Surrogate-model predictions

crystal & method & remark & work of separation [J m-2] \\
\hline
Ta$_{3}$Al$_{2}$C(100) with a thorium mononitride (100) overlayer & estimated r²SCAN+rVV10 & - & 2.84 \\
P4/mmm TiAl(001) on Cm InGa3N4(010) [wurtzite (11-20)] & estimated r²SCAN+rVV10 & this method failed a lab check: work of separation & 3.9 \\
LaCuO$_{2}$(01-12) with a scandium trialuminide (100) overlayer & estimated r²SCAN+rVV10 & this method failed a lab check: work of separation & 1.74 \\
platinum silicide (011) with a radium(110) overlayer & estimated r²SCAN+rVV10 & - & 1.98 \\